ML-r²SCAN gives CoIn2 (P4/mmm) an electrical resistivity at 300 K of 12 μΩ cm.

ML-PBEsol + SOC gives ScIr<sub>4</sub>Ga (#216) an electrical resistivity at 300 K of 133 μΩ cm.

ML-r²SCAN predicts that SmSi3AsSe3 (R-3m) has an electrical resistivity at 300 K of 55 μΩ cm.

ML-r²SCAN predicts that Sc<sub>4</sub>Mg<sub>3</sub>Co<sub>2</sub> (#10) has an electrical resistivity at 300 K of 55 μΩ cm.

ML-PBEsol + SOC gives Ba<sub>2</sub>Bi<sub>3</sub> (#71) an electrical resistivity at 300 K of 84 μΩ cm.

ML-r²SCAN predicts that YRhIn4 (P63mc) has an electrical resistivity at 300 K of 34 μΩ cm.

ML-r²SCAN gives VCrTe (I-43m) an electrical resistivity at 300 K of 94 μΩ cm.

ML-r²SCAN gives Mg<sub>2</sub>RhBi<sub>2</sub> (#141) an electrical resistivity at 300 K of 43 μΩ cm.

ML-r²SCAN gives CaTa<sub>2</sub>Ni<sub>4</sub> (#12) an electrical resistivity at 300 K of 43 μΩ cm.

ML-r²SCAN gives Ca<sub>3</sub>Co<sub>6</sub>In<sub>2</sub> (#229) an electrical resistivity at 300 K of 45 μΩ cm.

ML-r²SCAN predicts that Ta9Al3Cr18NiGe7 (Pmm2) has an electrical resistivity at 300 K of 83 μΩ cm.

ML-r²SCAN gives Pd<sub>4</sub>Pt (#166) an electrical resistivity at 300 K of 11 μΩ cm.

ML-r²SCAN predicts that V3W5Cu2 (P-1) has an electrical resistivity at 300 K of 35 μΩ cm.

ML-r²SCAN gives Zr<sub>4</sub>AlC<sub>3</sub> (#194) an electrical resistivity at 300 K of 28 μΩ cm.

ML-PBEsol predicts that MnAl<sub>3</sub>Cr<sub>2</sub>C (#74) has an electrical resistivity at 300 K of 86 μΩ cm.

ML-PBEsol + SOC predicts that AgAuGa (F-43m) has an electrical resistivity at 300 K of 11 μΩ cm.

ML-PBEsol gives DyNi2B2 (#15) an electrical resistivity at 300 K of 41 μΩ cm.

ML-r²SCAN predicts that Sc5Bi3 (P63/mmc) has an electrical resistivity at 300 K of 93 μΩ cm.

ML-r²SCAN predicts that In<sub>6</sub>Ge<sub>6</sub>W (#25) has an electrical resistivity at 300 K of 67 μΩ cm.

ML-r²SCAN gives NaMgCu<sub>7</sub>Ag<sub>7</sub>P<sub>8</sub>S<sub>32</sub> (#82) an electrical resistivity at 300 K of 153 μΩ cm.

ML-PBEsol predicts that CrRh<sub>2</sub>Te<sub>4</sub> (#12) has an electrical resistivity at 300 K of 94 μΩ cm.

ML-r²SCAN gives TiC<sub>2</sub> (titanium dicarbide) (#191) an electrical resistivity at 300 K of 15 μΩ cm.

ML-r²SCAN predicts that YGe<sub>2</sub>Si<sub>2</sub> (#139) has an electrical resistivity at 300 K of 21 μΩ cm.

ML-r²SCAN predicts that Ba6AgN3 (#71) has an electrical resistivity at 300 K of 150 μΩ cm.